Estimates for ideal, clean interfaces

estimated r²SCAN+rVV10 gives Nb(110)/ThOS(001) (remark: this method failed a lab check: work of separation) an interfacial work of separation of 2.4 J/m^2.